Rough figures, taken from calculations and perturbed at random.

For the grain boundary segregation energy per defect of the vacancy-containing Σ3(111) Mo grain boundary (small-volume atomic site vacant), approximate LDA (Quantum ESPRESSO, on a learned potential's structure) yields -3.05 eV.
Approximate HSE06 (VASP, on a learned potential's structure, coarse mesh) grain boundary segregation energy per defect for a Σ13(510) CSL boundary in W with solute P placed interstitially at site no. 3: -2.44 eV.
The approximate r2SCAN value of the grain boundary segregation energy per defect for a Σ5(310) Mo grain boundary with C at interstitial sites 1 and 3 is -1.4 eV.
Approximate r2SCAN grain boundary segregation energy per defect for the C-doped Ru (11-24) GB (interstitial site 2): about -1.3 eV.
The predicted grain boundary segregation energy per defect for a Σ5(310) grain boundary in Cu with C in hole 1, using approximate r2SCAN (VASP, on a learned potential's structure, cutoff ev: 450, mesh ang: 64), is -0.67 eV.
If approximate r2SCAN (Ansatz, on a learned potential's structure, mesh ang: 24) is used for a Σ9(114) grain boundary in W (structure 2) with Cl at both interstitial site 2 and the spacious substitutional site, the resulting grain boundary segregation energy per defect is about -2.7 eV.
Our approximate r2SCAN estimate of the grain boundary segregation energy per defect for a Σ27(552) grain boundary in Mo, second form, with its roomy atom taken out is -0.38 eV.
With the approximate r2SCAN functional, the grain boundary segregation energy per defect for a (11-23) GB in Ru (configuration 2) with interstitial S at site 1 works out to -2.72 eV.
The table lists the approximate LDA (VASP, on a learned potential's structure, mesh ang: 32) grain boundary segregation energy per defect for a (11-21) grain boundary in Ru with O in hole 1 as about -0.80 eV.
Applied to a Σ5(310) grain boundary in Ir with S in hole 1, approximate r2SCAN gives the grain boundary segregation energy per defect as about -1.9 eV.
For the grain boundary segregation energy per defect for a Σ5(310) grain boundary in W with N in hole 1, the approximate r2SCAN value is about -1.68 eV.
Density functional theory with approximate r2SCAN puts the grain boundary segregation energy per defect for a (11-21) grain boundary in Ru with S for its roomy atom at -2.2 eV.
The table lists the approximate LDA (Quantum ESPRESSO, on a learned potential's structure) grain boundary segregation energy per defect for a Σ11(332) grain boundary in Cu with P in hole 1 as 0.00 eV.
Property: grain boundary segregation energy per defect; system: a Σ19(331) grain boundary in Ir with P at interstitial site 1; approximate r2SCAN (VASP, on a learned potential's structure, coarse mesh) value: about -2.2 eV.
Applied to the Σ5(210) CSL boundary of Cu (cell enlarged 5-fold) hosting S in interstitial cavity 1, approximate r2SCAN gives the grain boundary segregation energy per defect as about -1.2 eV.
[approximate r2SCAN] The grain boundary segregation energy per defect for a Σ = 5 (310) CSL boundary in Cu containing a monovacancy at the site of small atomic volume is -0.35 eV.
Within the approximate r2SCAN approximation, the grain boundary segregation energy per defect for a Σ = 17 (223) CSL boundary in copper whose large-volume site is occupied by a substitutional sulfur impurity takes the value about -0.17 eV.
